Predictions of a model fitted to DFT (not simulated directly).

Crystal  Symmetry  Case  Method  Remark  Result
Al4MoW3S8  P31  -  ML-r²SCAN  -  estimated band gap 1.02 eV
tetragonal TcCu2V2NbTe2P  P4/nmm  -  ML-r²SCAN  -  resistivity at 300 K 61 μΩ cm
tetragonal PbSi9O20  I-4  -  ML-r²SCAN  -  estimated band gap 3.28 eV
interface of InxGa1−xAs (x = 0.125) with HgxCd1−xSe (x = 0.6875), pseudomorphic on InP(001)  -  -  ML-HSE06 with spin–orbit coupling  this method failed a lab check  electron barrier from the first layer into the second -0.76 eV
monoclinic Ni7Al3MgTeAs(010) surface  Pc  -  ML-RPBE  -  adsorption energy of H by RPBE -0.38 eV
hexagonal Ca3TeS2  P6422  -  ML-HSE  -  estimated band gap 2.62 eV
tetragonal silver mercury tin oxide Ag2HgSnO4(102) surface  I-42m  -  ML-r2SCAN+rVV10  -  surface energy 0.71 J/m2
amorphous Al86Ti8Zr6 oxide  -  -  ML-r²SCAN  a learned potential made the glass  static dielectric constant 10.4
Zr2V14Cr14SnW  Cmmm  (111) surface  ML-r2SCAN+rVV10  -  work function 4.01 eV
In0.1875Al0.125Ga0.6875As/AlAs on GaAs(001)  -  -  ML-HSE06 with spin–orbit coupling  this method failed a lab check  hole barrier from the first layer into the second 0.59 eV
Cd0.875Mg0.125S0.75Te0.25/AlAs0.1875Sb0.8125 on In0.75Al0.25As(001)  -  -  ML-HSE06 with spin–orbit coupling  this method failed a lab check  electron barrier from the first layer into the second 0.97 eV
monoclinic zirconium tantalum gallium germanide ZrTaGaGe3(010) surface  C2  -  ML-r²SCAN  -  surface energy 1.56 J/m2